# Learned estimates of DFT results for known or invented materials

When CaAg5In2 (space group Immm, no. 71) is calculated with ML-r2SCAN, the ρ × λ (best axis) is 11.6 ×10⁻¹⁶ Ω m². We ran ML-r2SCAN on CoAgZn2 (space group R-3m, no. 166) and found that its reflectivity (450 nm) is 55.1 %. When ScPdZn (space group F-43m) is calculated with ML-r2SCAN+rVV10, the tensile modulus is 62 GPa. When YAg2In (space group Fm-3m) is calculated with ML-r2SCAN, the specific heat at constant volume at 298 K is 0.233 J/(g K).